- K₅InSiGeSe₈ (P222₁), at 300 kelvin: ML-r2SCAN+rVV10 lattice thermal conductivity κl in the absence of isotopic disorder 0.5 W m-1 K-1
- MnCdSe₂ (Pmc2₁), temperature: 300: ML-r2SCAN+rVV10 lattice contribution to the thermal conductivity at 300 K (directional average, single isotope per element, r2SCAN + BTE) 5 W m-1 K-1
- Ba₂InGaO₅ (C2/c), at 300 kelvin: ML-r2SCAN+U lattice thermal conductivity κl in the absence of isotopic disorder 1.9 W m-1 K-1
- Ba₂OTe (P4/nmm), at 300 kelvin: ML-r2SCAN+rVV10 lattice thermal conductivity κl in the absence of isotopic disorder 2.9 W m-1 K-1